{"formula": "Ag6S2Se", "sg": "C2/m", "xc": "ML-hybrid DFT (HSE06)", "predicted E_gap [eV]": 0.68}
{"formula": "C12H22Ag6O10", "sg": "#2", "xc": "ML-hybrid DFT (HSE06)", "predicted E_gap [eV]": 4.05}
{"formula": "Ca4La2Hf3Pt2O17", "sg": "#14", "xc": "ML-hybrid DFT (HSE06)", "predicted E_gap [eV]": 3.97}
{"formula": "Be14Al2Zn15GaNi28", "sg": "#146", "xc": "ML-hybrid DFT (HSE06)", "predicted E_gap [eV]": 0.00}
{"formula": "Ca7MgTi4O16", "sg": "#5", "xc": "ML-GW (G₀W₀@r2SCAN)", "predicted E_gap [eV]": 5.20}
{"formula": "Ag2SeBr4", "sg": "#87", "xc": "ML-hybrid DFT (HSE06)", "predicted E_gap [eV]": 2.39}
{"formula": "Rb2LaF5", "sg": "#62", "xc": "ML-PBE0", "predicted E_gap [eV]": 9.63}
{"formula": "SrAl2GeO6", "sg": "Cm", "xc": "ML-hybrid DFT (HSE06)", "predicted E_gap [eV]": 5.60}
{"formula": "MoSCl3", "sg": "#15", "xc": "ML-hybrid DFT (HSE06)", "predicted E_gap [eV]": 2.78}
{"formula": "Tl3LuInAlI18", "sg": "P21212", "xc": "ML-hybrid DFT (HSE06)", "predicted E_gap [eV]": 1.83}
{"formula": "C16H22Zr2O4S", "sg": "#1", "xc": "ML-hybrid DFT (HSE06)", "predicted E_gap [eV]": 4.04}
{"formula": "AgMgTe2", "sg": "#38", "xc": "ML-hybrid DFT (HSE06)", "predicted E_gap [eV]": 0.00}
{"formula": "ordered K0.5Li0.5F", "sg": "#15", "xc": "ML-hybrid DFT (HSE06)", "predicted E_gap [eV]": 8.97}
{"formula": "C12H14S2Se2", "sg": "#2", "xc": "ML-hybrid DFT (HSE06)", "predicted E_gap [eV]": 3.12}
{"formula": "HfScMn2C2S2", "sg": "R-3m", "xc": "ML-hybrid DFT (HSE06)", "predicted E_gap [eV]": 0.00}
{"formula": "Sn2GaTaO6", "sg": "Fm-3m", "xc": "ML-hybrid DFT (HSE06)", "predicted E_gap [eV]": 2.98}
{"formula": "BaHf2N3", "sg": "#71", "xc": "ML-hybrid DFT (HSE06)", "predicted E_gap [eV]": 0.00}
{"formula": "HfCrGaNi4O9", "sg": "#2", "xc": "ML-hybrid DFT (HSE06)", "predicted E_gap [eV]": 4.06}
{"formula": "AgNb2PS10", "sg": "#15", "xc": "ML-G0W0 with spin-orbit coupling", "predicted E_gap [eV]": 2.46}
{"formula": "Bi4VTe7", "sg": "#164", "xc": "ML-hybrid DFT (HSE06)", "predicted E_gap [eV]": 1.00}
{"formula": "RuB31N32", "sg": "#44", "xc": "ML-DD-RSH-CAM with spin-orbit coupling", "predicted E_gap [eV]": 3.35}
{"formula": "LiGeO2(NO3)", "sg": "Pbcn", "xc": "ML-hybrid DFT (HSE06)", "predicted E_gap [eV]": 4.74}
{"formula": "IrZn2Sb", "sg": "#14", "xc": "ML-hybrid DFT (HSE06)", "predicted E_gap [eV]": 0.00}
{"formula": "ScBO3 (scandium orthoborate)", "sg": "#167", "xc": "ML-HSE06 with spin-orbit coupling", "predicted E_gap [eV]": 6.24}
{"formula": "K2TiOSe2", "sg": "#12", "xc": "ML-hybrid DFT (HSE06)", "predicted E_gap [eV]": 2.98}
{"formula": "TaSbO4F2", "sg": "#62", "xc": "ML-hybrid DFT (HSE06)", "predicted E_gap [eV]": 4.71}
{"formula": "Ni4Ag7F21", "sg": "#79", "xc": "ML-hybrid DFT (HSE06)", "predicted E_gap [eV]": 0.13}
{"formula": "Ge5TeSe4", "sg": "C2/m", "xc": "ML-GW (G₀W₀@HSE06)", "predicted E_gap [eV]": 0.30}
{"formula": "YNi6Pt24Pb", "sg": "P4/mmm", "xc": "ML-hybrid DFT (HSE06)", "predicted E_gap [eV]": 0.00}
{"formula": "Ca2MoRe2O12", "sg": "#15", "xc": "ML-hybrid DFT (HSE06)", "predicted E_gap [eV]": 4.61}
{"formula": "CuHgBe2GaTe5", "sg": "#5", "xc": "ML-hybrid DFT (HSE06)", "predicted E_gap [eV]": 1.65}
{"formula": "Nb5Co4CuAl2Ge3", "sg": "#119", "xc": "ML-hybrid DFT (HSE06)", "predicted E_gap [eV]": 0.61}